Values estimated by a neural network for possibly hypothetical materials

Pnma CsPbBr3(010) covered by Fm-3m TaC(100) was studied in ML-r²SCAN+rVV10 (remark: this method failed a lab check), where its work of separation equals 0.71 J/m2.

Fd-3m YPt2(110) covered by Pm-3m CuAu3(100) was studied in ML-r²SCAN+rVV10 (remark: this method failed a lab check), where its work of separation equals 3.22 J/m2.

Within ML-r²SCAN+rVV10, Pmn21 Cu2CdSiS4(110) covered by Pmc21 AlInN2(010) [wurtzite (10-10)] (remark: this method failed a lab check) is found to have a work of separation of 0.97 J/m2.

I-42m NiSi3P4(100) covered by P63/mmc MoTe2(0001) was studied in ML-r²SCAN+rVV10 (remark: this method failed a lab check), where its work of separation equals 0.30 J/m2.